Surrogate-model predictions

## Al2O3 [R-3c], As migration by the interstitial mechanism, corundum, charge +1
ML-predicted r2SCAN results
kinetic barrier to long-range diffusion: 2.17 eV